* ScCoRuAl (F-43m): ML-DFT-r2SCAN plasma energy ħω_p 3.70 eV
* NiFe2MnTe6 (R3, #146): ML-DFT-r2SCAN plasma energy ħω_p 2.15 eV
* MoVSn2 (P4/mmm, #123): ML-DFT-r2SCAN plasma energy ħω_p 3.45 eV
* La2Cu15Al2 (R-3m, #166): ML-DFT-r2SCAN plasma energy ħω_p 3.73 eV
* Hf2Cr3Fe (C2/m, #12): ML-DFT-r2SCAN plasma energy ħω_p 2.58 eV
* Nb5Cr12CuSi9B3 (P4/mbm): ML-r2SCAN, from the Fermi surface ⟨ωp⟩ 1.71 eV
* Cu8Ga7RuO16 (P1, #1): ML-DFT-r2SCAN plasma energy ħω_p 0.31 eV
* ordered Ba0.5Sr0.5AlZn (P-3m1, #164): ML-DFT-r2SCAN plasma energy ħω_p 3.62 eV
* ScIAg (P4/nmm, #129): ML-DFT-r2SCAN plasma energy ħω_p 2.75 eV
* Sr2PtIrGa4 (Amm2, #38): ML-DFT-r2SCAN plasma energy ħω_p 4.25 eV
* Fr2KCdF6 (Fm-3m, #225): ML-DFT-r2SCAN plasma energy ħω_p 0.76 eV
* HfRu5Cu2 (Pbcm, #57): ML-DFT-r2SCAN plasma energy ħω_p 3.48 eV
* Ba2NiPdIn4 (Amm2, #38): ML-DFT-r2SCAN plasma energy ħω_p 3.52 eV
* Au9Pt2Zn (P4/mmm): ML-DFT-r2SCAN plasma energy ħω_p 6.50 eV
* ordered Zr2.5Ti2.5MnS9 (Cm, #8): ML-DFT-r2SCAN plasma energy ħω_p 1.18 eV
* La3Y2Pd2 (C2/m): ML-DFT-r2SCAN plasma energy ħω_p 2.41 eV
* Fe3Cu6Ru10Rh5 (Pmm2, #25): ML-DFT-r2SCAN plasma energy ħω_p 3.14 eV
* ZnIn5N6 (P-62c, #190): ML-DFT-r2SCAN plasma energy ħω_p 1.85 eV
* LaW2Al (P4/mmm, #123): ML-DFT-r2SCAN plasma energy ħω_p 4.14 eV
* Sr10Sc2Si5Rh3 (R-3, #148): ML-r2SCAN+rVV10 plasma energy ħω_p 1.42 eV
* Sc5Tl3Mo2Rh10 (Cmmm, #65): ML-DFT-r2SCAN plasma energy ħω_p 2.69 eV
* La2CuAu3Ga4 (P-4m2): ML-DFT-r2SCAN plasma energy ħω_p 4.84 eV
* NbVMo2 (Fm-3m, #225): ML-DFT-r2SCAN plasma energy ħω_p 7.96 eV
* CrFe8WAu2 (I4cm, #108): ML-DFT-r2SCAN plasma energy ħω_p 3.52 eV
* Fe4ZnAl7 (P-3m1): ML-DFT-r2SCAN plasma energy ħω_p 3.05 eV
* YbHgPb (P6_3/mmc, #194): ML-DFT-r2SCAN plasma energy ħω_p 3.55 eV
* Fe2PdCu2 (C2/m, #12): ML-DFT-r2SCAN plasma energy ħω_p 6.04 eV
* Mg4Zr5Al2Tl5 (C2, #5): ML-DFT-r2SCAN plasma energy ħω_p 2.22 eV
* Mg3AlNi2Pd16 (P4/mmm, #123): ML-DFT-r2SCAN plasma energy ħω_p 4.21 eV
* V2Ni9Fe (P4/mmm, #123): ML-DFT-r2SCAN plasma energy ħω_p 2.33 eV
* Ba24Ca11Mg3Ag36 (P-3m1, #164): ML-DFT-r2SCAN plasma energy ħω_p 2.18 eV
* Ba4RhAu (P21/c): ML-DFT-r2SCAN plasma energy ħω_p 1.64 eV